TePd3Au in Cmcm | ML-DFT-r2SCAN | vibrational zero-point energy: 19 meV/atom